ML estimates for possibly hypothetical materials.

According to ML-r2SCAN, tetragonal Al3Ga4AgCa2 (P-4m2, no. 115) has a predicted band gap of 0.0 eV.
At the ML-r2SCAN+rVV10, without spin-orbit coupling, over all directions level, RbLa2AgTe4 (Cmcm) shows an electron effective mass of 0.7 m_e.
According to ML-r2SCAN, orthorhombic Ru10Zn5Y12La5 (Immm, no. 71) has a plasma frequency of 2.2 eV.
According to ML-HSE06, a N-for-O substitution in monoclinic KS2O3 (Cc, no. 9) (remark: further charges may be stable) has a transition level above valence band (0/-1) of 2.2 eV.
According to ML-PBEsol, a neutral O vacancy in RbNa2VO4 (P21/m) (O-rich) has a formation energy of 5.3 eV.
According to ML-r2SCAN+rVV10, a cobalt(0001) contact to arsenene monolayer has a unrelaxed work of separation of 1.5 J/m².
According to ML-r2SCAN, CaCo2N2 (I4/mcm) has a mean linear thermal expansion at 300 K of 10 ppm/K.
At the ML-HSE06 level, orthorhombic Ta2O3Br3 (Pmmm, no. 47) shows a formation energy of -2.0 eV/atom.
According to ML-r2SCAN+rVV10, non-crystalline InAlSnOx (In:Al:Sn = 67:19:14) (remark: a learned potential made the glass) has a density of 6.3 g/cm³.
At the ML-r2SCAN, quasi-harmonic to first order level, monoclinic Ga3Cr4Ti2C3 (C2/c, no. 15) shows a mean linear thermal expansion at 300 K by r2SCAN of 9 10⁻⁶/K.
According to ML-r2SCAN+U+rVV10, triclinic Sn2AlSrF8 (P-1, no. 2) has a bulk modulus of 34 GPa.
At the ML-r2SCAN level, Ag3Sn on AlN(000-1) shows an interface energy of 1.8 J/m².